Ti<sub>2</sub>RuPb (space group P6<sub>3</sub>/mmc, no. 194) is described by an ML-estimated Poisson's ratio of 0.32.
Zr0.85Nb0.15C0.94 is characterized by an ML-estimated Poisson's ratio of 0.19.